# Approximate values from a learned model for materials that may not exist (not simulated directly)

With ML-r²SCAN+rVV10, we obtain for RbNdS2(10-14) [R-3m] on top of Pt2Ge3(100) [Pnma] (remark: this method failed a lab check) a work of separation W_sep of 1.10 J/m2.
With ML-r²SCAN, quasi-harmonic to first order, we obtain for C4Hf3Sc [R-3m, No. 166] an average linear CTE at 300 K (r2SCAN) of 5.9 ppm/°C.